Compound	Symmetry	Functional	Remark	Top optical phonon [cm⁻¹]
Fe8Co8Te7As21SeS3	#82	ML-HSE06+D3	without LO-TO splitting	374